compound, symmetry, theory, E_coh [eV atom⁻¹]
FrBa, P4/mmm, ML-r2SCAN, 1.74
C36H20N10O10Ba2, P-1, ML-r²SCAN+rVV10, 5.50
Y2Mg2Au15, R-3m, ML-r2SCAN, 3.74
Y8V2S, C2/m, ML-r2SCAN, 4.38